formula, symmetry, system, functional, result
TlHgIF2, "P2_1/m, no. 11", temp. 300 K, ML-r²SCAN, κ_lat without phonon-isotope scattering 0.45 W/(m·K)
Ba2Pt6HgP, "I4/mmm, no. 139", -, ML-r²SCAN, free-carrier plasma frequency 3.24 eV